# A fitted model's guesses for real and hypothetical materials

## K3DyNb2O8 (I-4)
ML-r²SCAN results
F_vib including zero-point energy at 1000 K: -294 meV atom⁻¹

## Nb7SiAg23Te7S24 (P2/m, #10)
ML-r²SCAN results
F_vib including zero-point energy at 1000 K: -438 meV atom⁻¹

## Ca5Yb2Nb5O20 (P-1)
ML-r²SCAN results
F_vib including zero-point energy at 1000 K: -233 meV atom⁻¹

## LiBe2InTe4 (I-4)
ML-r²SCAN+rVV10 results
F_vib including zero-point energy at 1000 K: -383 meV atom⁻¹

## Zn2MnGeO6 (R3)
ML-r²SCAN+U+rVV10 results
F_vib including zero-point energy at 1000 K: -189 meV atom⁻¹

## GeSi2N4 (P63/m, #176)
ML-r²SCAN results
F_vib including zero-point energy at 1000 K: -79 meV atom⁻¹

## Sn3B4O9 (P21/c, #14)
ML-r²SCAN results
F_vib including zero-point energy at 1000 K: -149 meV atom⁻¹

## Na8HfO6 (R-3)
ML-r²SCAN results
F_vib including zero-point energy at 1000 K: -270 meV atom⁻¹

## CaCu2SiTe3S (Cm)
ML-r²SCAN+rVV10 results
F_vib including zero-point energy at 1000 K: -443 meV atom⁻¹

## FeAu4Ga5 (P4/mmm, #123)
ML-r²SCAN results
F_vib including zero-point energy at 1000 K: -508 meV atom⁻¹

## SrMgTeAs2O10 (P-1)
ML-r²SCAN results
F_vib including zero-point energy at 1000 K: -200 meV atom⁻¹

## NiVO3 (P-1, #2)
ML-r²SCAN+U results
F_vib including zero-point energy at 1000 K: -181 meV atom⁻¹

## K3YP2 (Ibam)
ML-r²SCAN+rVV10 results
F_vib including zero-point energy at 1000 K: -450 meV atom⁻¹

## BaGa2B2O7 (Cmcm, #63)
ML-r²SCAN results
F_vib including zero-point energy at 1000 K: -168 meV atom⁻¹

## rubidium beryllium borate fluoride (R32, #155)
ML-r²SCAN results
F_vib including zero-point energy at 1000 K: -159 meV atom⁻¹

## Ge3(PO4)F3 (P1, #1)
ML-r²SCAN results
F_vib including zero-point energy at 1000 K: -281 meV atom⁻¹

## Ir3Mn4 (Pnma)
ML-r²SCAN results
F_vib including zero-point energy at 1000 K: -373 meV atom⁻¹

## Rh2CuGe (R3m, #160)
ML-r²SCAN results
F_vib including zero-point energy at 1000 K: -377 meV atom⁻¹

## Eu3Al2P4 (Pnma, #62)
ML-r²SCAN+rVV10 results
F_vib including zero-point energy at 1000 K: -362 meV atom⁻¹

## ErSbO4 (I41/amd, #141)
ML-r²SCAN results
F_vib including zero-point energy at 1000 K: -232 meV atom⁻¹

## Ca3Mn2AgO9 (P-3m1, #164)
ML-r²SCAN+U results
F_vib including zero-point energy at 1000 K: -233 meV atom⁻¹

## bismuth thiochloride (P4/nmm, #129)
ML-r²SCAN+rVV10 results
F_vib including zero-point energy at 1000 K: -446 meV atom⁻¹

## Mn2TiS6 (P-3m1, #164)
ML-r²SCAN results
F_vib including zero-point energy at 1000 K: -298 meV atom⁻¹

## Po2GeS4 (Pnma, #62)
ML-r²SCAN results
F_vib including zero-point energy at 1000 K: -442 meV atom⁻¹